Machine-learning estimates, not calculations

When PaAs(100)/CaAg(001) is calculated with ML-estimated r2SCAN+rVV10, the ideal work of separation is 1.4 J/m2.
When P4/mmm FePt(101) on Pm-3m TmTl(111) is calculated with ML-estimated r2SCAN+rVV10, the ideal work of separation is 3.1 J/m2.
We ran ML-estimated r2SCAN+rVV10 on Pnma PdGe(011) on Im-3m Cr(100) and found that its ideal work of separation is 2.6 J/m2.
We ran ML-estimated r2SCAN+rVV10 on MnPt(110)/Rb2PtCl6(111) (remark: this method failed a lab check: work of separation) and found that its ideal work of separation is 1 J/m2.
We ran ML-estimated r2SCAN+rVV10 on Pt2B(0001)/AlAsO4(0001) (remark: this method failed a lab check: work of separation) and found that its ideal work of separation is 1 J/m2.
When PdGe(011)/Nb3Au(100) is calculated with ML-estimated r2SCAN+rVV10, the ideal work of separation is 3.2 J/m2.
When Ag2SO4(011)/Ge3N4(10-10) is calculated with ML-estimated r2SCAN+rVV10, the ideal work of separation is 1.7 J/m2.
When Im-3m Li(110) on P-6m2 NbN(10-10) is calculated with ML-estimated r2SCAN+rVV10, the ideal work of separation is 2.4 J/m2.
When Pnnm PtGe2(101) on I4/mmm NbPd3(112) is calculated with ML-estimated r2SCAN+rVV10, the ideal work of separation is 2.9 J/m2.
We ran ML-estimated r2SCAN+rVV10 on Hf3Te2(001)/hexagonal NbN(10-11) and found that its ideal work of separation is 1.6 J/m2.
We ran ML-estimated r2SCAN+rVV10 on PdCoO2(0001)/MgTe(11-20) (remark: this method failed a lab check: work of separation) and found that its ideal work of separation is 2.1 J/m2.
When NiSb(10-11)/Rh(100) is calculated with ML-estimated r2SCAN+rVV10, the ideal work of separation is 3.3 J/m2.